Machine-learning estimates, not calculations

The nearest-neighbour pair of the Li_Cd substitutional defect and substitutional I on the Te site in zinc-blende CdTe (space group F-43m) was studied in estimated HSE06, where its binding energy associated with I_Te(+1) + Li_Cd(-1) → I_Te–Li_Cd(0) equals 0.56 eV.
Palladium migration by the interstitial mechanism in CaF2 (space group Fm-3m) (fluorite-type, charge +2) was studied in ML-estimated r2SCAN, where its migration barrier equals 2.1 eV.
One Be atom in an interstitial position immediately neighbouring S occupying one O site in monoclinic ZrO2 was studied in ML-estimated HSE06 (remark: shallow levels aren't counted), where its location of ε(+6/+4) above the valence band edge equals 1.11 eV.
Within surrogate HSE06, Na at a Zr site next to a Co atom at an interstitial site in HfZrO4 (space group Pc) (an ordered alloy) is found to have a binding energy of the pair in charge state -1 of 1.74 eV.
Within estimated r2SCAN, Cr_Ir–V_Ir pair in Ir (fcc) is found to have a migration enthalpy of 2.39 eV.
Within ML-HSE06, Nb on Si's site next to Te on N's site in β-Si3N4 (remark: shallow levels aren't counted) is found to have a ε(-2/-3) − E_V of 5.72 eV.
Within ML-predicted HSE06, a complex of one F atom in place of a host P atom and Fe occupying one Ga site at nearest-neighbour separation in zinc-blende GaP (remark: shallow levels aren't counted) is found to have a transition level above valence band (0/-1) of 1.53 eV.
An O atom at an interstitial site beside C on the N site in wurtzite GaN was studied in ML-estimated HSE06, where its binding energy (positive if they attract) (C_N(0) + O_i(+1) → C_N–O_i(+1)) equals 1.97 eV.